Estimated by a model fitted to DFT

Task: estimate the estimated r²SCAN+rVV10 result for YRh2(100) on an AgIn5Se8(001) substrate (remark: this method failed a lab check: work of separation).
Answer: work of separation (WoS) 2.1 J m-2

Task: estimate the estimated r²SCAN+rVV10 result for NiSb2(101) on a Mg2Ge(110) substrate (remark: this method failed a lab check: work of separation).
Answer: work of separation (WoS) 1.2 J m-2

Q: What does estimated r²SCAN+rVV10 give for SiO2(001) (P4_12_12) on an In2O3(110) substrate?
A: The work of separation (WoS) is 2.3 J m-2.

Q: What does estimated r²SCAN+rVV10 give for TiTc(100) on a RuO2(101) substrate?
A: The work of separation (WoS) is 4.5 J m-2.